Machine-learning estimates, not calculations

## C2/m SrBi2O4(100) on Fm-3m KCl(100)
surrogate r²SCAN+rVV10 results
work of separation: 0.25 J/m2

## ZrB12 (111)/YbHg (111)
surrogate r²SCAN+rVV10 results
work of separation: 3 J/m2

## SmRh (100)/Bi2Se3 (0001)
surrogate r²SCAN+rVV10 results
remark: this method failed a lab check: work of separation
work of separation: 2.31 J/m2

## WC (10-10)/MgBe2N2 (0001)
surrogate r²SCAN+rVV10 results
remark: this method failed a lab check: work of separation
work of separation: 0.76 J/m2

## Ir (100)/Ta (110)
surrogate r²SCAN+rVV10 results
work of separation: 6.79 J/m2

## AlB2-type YSi2 (10-11)/monoclinic MoO2 (010)
surrogate r²SCAN+rVV10 results
work of separation: 1.52 J/m2

## ErAs (100)/ZnAl2Se4 (001)
surrogate r²SCAN+rVV10 results
remark: this method failed a lab check: work of separation
work of separation: 0.94 J/m2

## Ta2C (01-11)/ScPd3 (110)
surrogate r²SCAN+rVV10 results
work of separation: 3.8 J/m2

## Zn (0001) on bismite-structured Bi2O3 (010)
surrogate r²SCAN+rVV10 results
remark: this method failed a lab check: a work of adhesion's change between two substrates
work of separation: 0.53 J/m2

## I-42d CuInSe2(101) on C2/c Ta2O5(110)
surrogate r²SCAN+rVV10 results
work of separation: 0.67 J/m2

## SrPd5 (10-10)/LaSn3 (111)
surrogate r²SCAN+rVV10 results
work of separation: 3.07 J/m2

## TiAl3 (001)/CuInS2 (101)
surrogate r²SCAN+rVV10 results
remark: this method failed a lab check: work of separation
work of separation: 2.17 J/m2